Machine-learning estimates, not calculations

Task: estimate the ML-predicted HSE06 result for the Cu_i defect with the O interstitial as its nearest neighbour in corundum (Al2O3) (remark: shallow levels aren't counted).
Answer: transition level above valence band (-1/-3) 7.84 eV